Estimates, from a fitted model

Columns: ML-estimated fundamental band gap [electron volts]; ML-estimated characteristic Debye temperature [K]
CaCr0.95Ga0.05H2O5 (Pbca, #61), 2.7 390
LiNd3O5, 4.9 390
CaGa2SbAsS8, 2.3 240
Pd(SiP)3, 1.5 480
RuS0.2Se1.8, 0.9 400
Rb3ScTe3O12, 3.2 360
BiMoO3, 0.47 340
Fe1.91Ni0.09O3, 2.1 580
Co0.53Be0.47O, 3.2 650
InAlCdTe4, 1.8 180
Zn6S5F2, 2.9 320
V2Ru2PbO11, 0.8 330
EuSi6N8, 2.9 720
SnBi2Pd3O8, 1.4 320
Ca2ZnSb2, 0.71 260
Y1.95Bi0.05Si2O7 (C2/m), 6.3 550
Na3RhBr4.2N1.8O12, 2.7 220
LaGeAs3, 0.62 250
K2Li3Er3S7, 3.1 300
Cs0.9K0.1CdPO4, 4.6 280
Na2Nb4Te4O19, 3.6 350
Ba2PLuO6, 5.8 440
Zn1.007Te0.945Sb0.0475As0.0015, 2.1 230
Ta0.6Nb0.4TlS3, 0.8 190